Estimates for ideal, clean interfaces

ML-predicted r2SCAN+rVV10 run on bcc W(110) with a hexagonal NdGa2(10-11) overlayer finished: W_sep = 3.5 J m-2
ML-predicted r2SCAN+rVV10 run on Cmcm SrSn(111) on Fm-3m LaBi(100) finished: W_sep = 0.86 J m-2
ML-predicted r2SCAN+rVV10 run on hexagonal Nd(0001) with a tetragonal Ta2Si(101) overlayer finished: W_sep = 2.92 J m-2
ML-predicted r2SCAN+rVV10 run on cubic AlP(110) with an AlB2-type ThNi2(10-10) overlayer (remark: this method failed a lab check: work of separation) finished: W_sep = 3.04 J m-2